ML-r²SCAN+U gives MnBPO4(OH)2 [P3221] an effective mass of holes of 22.1 m0.
ML-r2SCAN meta-GGA gives CuTa2O6 [C2/m] an effective mass of holes of 5.2 m0.
ML-r²SCAN+rVV10 predicts that rhombohedral Ca42 N9 P21 Sr1 Zr1 [No. 148] has an effective mass of holes of 2.03 m0.
ML-r²SCAN+rVV10 predicts that trigonal Br3 Cu2 Li1 Se1 Sn1 [No. 143] has an effective mass of holes of 2.31 m0.